Compound  Symmetry  Functional  Hole effective mass m_h* [m₀]
AgC3O2N4H3  P-1, triclinic  ML-r²SCAN  7
K2ZnGeS4  I-4, tetragonal  ML-r2SCAN+rVV10  1.2